Machine-learning estimates, not calculations

Compound, Functional, Remark, Work of separation per unit area [J m⁻²]
P42/mnm GeO2(100) on R-3c TeO3(11-20), ML-estimated r²SCAN+rVV10, -, 2.27
cubic CoSi2 (111) on top of trigonal Ge2Sb2Te5 (0001), ML-estimated r²SCAN+rVV10, this method failed a lab check: work of separation, 0.54
cubic Cr (110) on top of rhombohedral NdAlO3 (10-14), ML-estimated r²SCAN+rVV10, this method failed a lab check: work of separation, 2.15
Fm-3m ErSb(100) on Pm-3n Nb3Ge(110), ML-estimated r²SCAN+rVV10, -, 2.31
hexagonal TaSi2 (10-10) on top of cubic CdTe (110), ML-estimated r²SCAN+rVV10, this method failed a lab check: work of separation, 1.42
Pnma LaAsTe(001) on Pnnm In4Se3(100), ML-estimated r²SCAN+rVV10, -, 0.95
cubic Cu3NbSe4 (100) on top of tetragonal ZnGa2Se4 (100), ML-estimated r²SCAN+rVV10, -, 0.41
monoclinic Ni3Sn4 (20-1) on top of tetragonal LaOF (101), ML-estimated r²SCAN+rVV10, this method failed a lab check: work of separation, 0.7